Estimates, from a fitted model

Each compound, then its ML-estimated c-axis length [nm]
Tb3AlCoSe7 (P63, hexagonal): 0.590
LuFe6Si6 (P6/mmm, hexagonal): 0.755
Mn0.04Fe0.96Pt (P4/mmm, tetragonal): 0.4289
Cu4VS8 (P63/mmc, hexagonal): 0.991
PrAl8Ge2.3Au2.7 (P4/mmm, tetragonal): 1.743
Si10Co3 (P63/mmc, hexagonal): 0.820
Sc2Cd2Se5 (P-3m1, trigonal): 1.495
CeNi1.562Si0.15As2 (I4/mmm, tetragonal): 1.003
Y8H15C3O25F (P63, hexagonal): 0.516
Na2GeWO6 (I41/acd, tetragonal): 1.433
SbH4BrO4 (I41/a, tetragonal): 0.795
NdAlRh (P-62m, hexagonal): 0.3966
P63/mmc KZn0.97Cd0.03Sb: 1.125
R3c H12LiNa3O14S2: 1.130
TeB2Ru3 (P6/mmm, hexagonal): 0.511
Rb2Mo9N11 (R-3, rhombohedral): 0.955